Machine-learning estimates, not calculations

formula; symmetry; system; method; remark; result
gallium nitride (GaN); -; As-K pair (As_{N}–K_{i}); estimated HSE06; shallow levels aren't counted; transition level ε(2+/+) measured down from the CBM 3.15 eV
monoclinic ZrO2; P2_1/c; Ba-F pair (Ba_{Zr}–F_{O}); surrogate HSE06; -; complex binding energy (positive = bound) for (Ba_{Zr}–F_{O})^{••} formed from Ba_{Zr}^{•} + F_{O}^{•} 0.42 eV
gallium arsenide (GaAs); -; Al-I pair (Al_{Ga}–I_{As}); estimated HSE06; -; complex binding energy (positive = bound) for Fermi level at the valence band maximum 0.03 eV
h-BN; P63/mmc; P on B's site next to W on B's site; estimated HSE06; -; complex binding energy (positive = bound) for (P_{B}–W_{B})′′ formed from P_{B}′ + W_{B}′ 1.38 eV
sinoite (Si2N2O); -; Fe-P pair (Fe_{Si}–P_{Si}); ML-predicted HSE06; -; complex binding energy (positive = bound) for (Fe_{Si}–P_{Si})′ formed from Fe_{Si}′′ + P_{Si}^{•} 1.97 eV
baddeleyite-type HfO2; -; Al-Lu pair (Al_{Hf}–Lu_{Hf}); ML-HSE06; -; complex binding energy (positive = bound) for neutral defects 1.52 eV
indium gallium zinc oxide (InGaZnO4); P2/m; Ge-W pair (Ge_{In}–W_{In}), atomically ordered alloy; ML-HSE06; -; complex binding energy (positive = bound) for (Ge_{In}–W_{In})^{••••} formed from Ge_{In}^{•} + W_{In}^{•••} -0.68 eV
alpha-quartz GeO2; P3121; Y on Ge's site next to interstitial Mn; ML-predicted HSE06; -; complex binding energy (positive = bound) for neutral defects 3.97 eV
magnesium oxide (MgO); -; Cl-vacancy pair (Cl_{O}–V_{Mg}); ML-predicted HSE06; shallow levels aren't counted; transition level ε(0/−) measured from the VBM 0.86 eV
bixbyite In2O3; Ia-3; interstitial Co next to interstitial Mn; ML-HSE06; -; complex binding energy (positive = bound) for (Co_{i}–Mn_{i})^{•••••} formed from Co_{i}^{••} + Mn_{i}^{•••} -1.65 eV
wurtzite AlN; P63mc; Ge on Al's site next to N on Al's site; estimated HSE06; -; complex binding energy (positive = bound) for (Ge_{Al}–N_{Al})^{•} formed from Ge_{Al}^{•} + N_{Al}^{×} 0.36 eV
α-quartz SiO2; P3_221; Y-Zn pair (Y_{Si}–Zn_{Si}); surrogate HSE06; -; complex binding energy (positive = bound) for neutral defects 2.06 eV
diamond cubic Si; Fd-3m; interstitial C next to interstitial Si; estimated HSE06; shallow levels aren't counted; transition level ε(+/0) measured from the VBM 0.57 eV
Si3N4; P6_3/m; migration of the Pd interstitial, β-phase, doubly positive; surrogate HSE06; -; migration barrier 0.42 eV
zircon-type HfSiO4; -; F-Si pair (F_{O}–Si_{O}); surrogate HSE06; shallow levels aren't counted; transition level ε(7+/5+) measured from the VBM 1.42 eV
wurtzite BeO; P6_3mc; N-Si pair (N_{O}–Si_{Be}); ML-estimated HSE06; shallow levels aren't counted; transition level ε(+/−) measured from the VBM 7.38 eV
Ge; -; Be-Li pair (Be_{i}–Li_{i}); ML-estimated HSE06; -; complex binding energy (positive = bound) for Fermi level at the conduction band minimum 0.51 eV
2H-WS2; P6_3/mmc; Re-Be pair (Re_{W}–Be_{i}); ML-predicted HSE06; -; complex binding energy (positive = bound) for neutral defects 0.37 eV
lanthanum oxide (La2O3); P-3m1; P–vacancy pair moving on the O sublattice, hexagonal, triply positive; surrogate r²SCAN; -; migration barrier 1.38 eV
alpha-SnO; P4/nmm; Y-Be pair (Y_{Sn}–Be_{i}); ML-HSE06; shallow levels aren't counted; transition level ε(2+/+) measured down from the CBM 0.07 eV
theta-Al2O3; -; As-Ti pair (As_{O}–Ti_{Al}); surrogate HSE06; shallow levels aren't counted; transition level ε(4+/3+) measured from the VBM 0.56 eV
AlAs; F-43m; O migration by the interstitial mechanism, zinc-blende, charge -2; ML-estimated r²SCAN; -; migration barrier 1.9 eV
2H-WSe2; -; Mo-Ni pair (Mo_{W}–Ni_{i}); estimated HSE06; -; complex binding energy (positive = bound) for neutral defects -0.05 eV
cubic Y2O3; Ia-3; Ti-Zn pair (Ti_{Y}–Zn_{Y}); ML-predicted HSE06; -; complex binding energy (positive = bound) for (Ti_{Y}–Zn_{Y})′′ formed from Ti_{Y}′ + Zn_{Y}′ 0.14 eV
cadmium telluride (CdTe); -; Sn at the Cd position neighboring an interstitial vanadium atom; surrogate HSE06; -; complex binding energy (positive = bound) for (Sn_{Cd}–vanadium_{i})^{•} formed from Sn_{Cd}^{×} + vanadium_{i}^{•} 0.52 eV
3C-SiC; -; Ga-S pair (Ga_{C}–S_{Si}); ML-HSE06; shallow levels aren't counted; transition level ε(+/0) measured from the VBM 2.21 eV
rutile TiO2; P42/mnm; Cl on O's site next to interstitial Cl; ML-estimated HSE06; -; complex binding energy (positive = bound) for (Cl_{O}–Cl_{i})^{••••} formed from Cl_{O}^{•••} + Cl_{i}^{•} 0.14 eV
tantalum carbide (TaC); Fm-3m; Y–vacancy pair moving on the Ta sublattice, rock-salt; estimated r²SCAN; -; migration barrier 4.79 eV
rutile SnO2; P42/mnm; Si on Sn's site next to interstitial Mn; ML-predicted HSE06; shallow levels aren't counted; transition level ε(3+/2+) measured from the VBM 1.43 eV
cuprite Cu2O; -; C-Zn pair (C_{Cu}–Zn_{Cu}); ML-HSE06; -; complex binding energy (positive = bound) for Fermi level in the middle of the gap 0.33 eV
zinc telluride (ZnTe); -; Zr–vacancy pair moving on the Zn sublattice, net charge 0; ML-estimated r²SCAN; -; migration barrier 1.45 eV
ZrSiO4; I4_1/amd; migration of the Al interstitial, zircon-type, singly positive; ML-predicted r²SCAN; -; migration barrier 1.38 eV